* Bi2Te9 (C2/c): ML-HSE predicted band gap 0.6 eV
* RbNdSb2O8 (C2/c): ML-HSE (remark: 4f levels left out) predicted band gap 3.9 eV
* Tl7IrNbO8 (F-43m): ML-HSE predicted band gap 1.1 eV
* Sr2(SO4)F2 (C2/c): ML-HSE predicted band gap 7.8 eV
* B11H8N2 (Cc): ML-HSE predicted band gap 4.2 eV
* CsYS4 (P4/nbm): ML-HSE predicted band gap 2.0 eV
* CuTa2S4 (P3m1): ML-HSE predicted band gap 0.0 eV
* CeCoInCl6 (Pnn2): ML-HSE predicted band gap 3.1 eV
* Mg2(BO3)(OH) (P21): ML-DD-r2SCANH with spin-orbit coupling predicted band gap 8.8 eV
* Cs2Ga2Tc2O3(BiO4)2 (P63/m): ML-HSE predicted band gap 3.1 eV
* CAu2F2 (Immm): ML-HSE predicted band gap 1.2 eV
* Ba2B10O17 (P-1): ML-HSE predicted band gap 7.5 eV
* Ba2Sr2Ca2H7Cl4F (Pmm2): ML-HSE predicted band gap 4.1 eV
* La5CoAg (C2/c): ML-HSE predicted band gap 0.0 eV
* Sr4Ga6O13 (Iba2): ML-HSE predicted band gap 4.0 eV
* CdNiGe2O6 (C2/c): ML-HSE predicted band gap 3.3 eV